crystal & space group & system & theory & remark & result \\
\hline
trigonal Ra2Cd3Ga6O14 & P3m1 & Sn_Ga, at the allowed chemical potentials that minimize its formation energy & ML-r²SCAN with HSE06 band edges & further charges may be stable & formation energy with Fermi level in mid gap -0.69 eV \\
triclinic Rb2ZnMo2O8 & P-1 & - & ML-r2SCAN meta-GGA & - & energy of formation -2.15 eV per atom \\